Within ML-r²SCAN, NaCd2GaSe4 [I-42m] is found to have a B_0 of 43 GPa.